Surrogate-model predictions

Calculations on the F–La complex (F_i–La_Hf) in o-hafnium oxide (Pca21) with ML-predicted HSE06 (remark: shallow levels aren't counted) yield a transition level (0/2-) above Ev of 1.49 eV.